SrSi/ZnO(000-1) / ML-r2SCAN meta-GGA / interfacial energy: -3.16 J/m2
Sm2Zn2GaSb6 in I-42d / ML-r2SCAN+rVV10 / E_form: -0.52 eV/atom
SrMoO4(001) with a TiN(001) overlayer / ML-r2SCAN+rVV10 with HSE06 band edges / electron Schottky barrier: 0.44 eV
monolayer BiOCl on Pt(110) / ML-r2SCAN+rVV10 / unrelaxed W_sep: 0.72 J/m2